Machine-learning estimates for known or invented materials (not calculations)

Compound  Space group  System  Method  Remark  Transition level ε(0/1−) measured from the VBM [eV]
GaBAs2  I-42d  Mg on Ga's site  ML-HSE06 hybrid DFT  further charges may be stable  0.0
Ca₈PoS₇  R3̄m  iron at the calcium position  ML-r2SCAN with HSE06 band edges  further charges may be stable  1.8
Ge₃Se₂Te  P3m1  aluminum at the germanium position  ML-HSE06 hybrid DFT  further charges may be stable  0.3
CaMoO4  I41/a  O vacancy  ML-HSE06 hybrid DFT  further charges may be stable  4.9
BiCsO₂  Pbcm  nitrogen at the oxygen position  ML-r2SCAN with HSE06 band edges  further charges may be stable  1.9
N₂SrTi  P4/nmm  aluminum at the titanium position  ML-HSE06 hybrid DFT  further charges may be stable  0.4
HgMgSe₄Zn₂  I4̄2m  lithium at the mercury position  ML-r2SCAN+rVV10 with HSE06 band edges  further charges may be stable  0.2
gallium tantalate (GaTaO₄)  P2/c  nitrogen at the oxygen position  ML-HSE06 hybrid DFT  further charges may be stable  2.3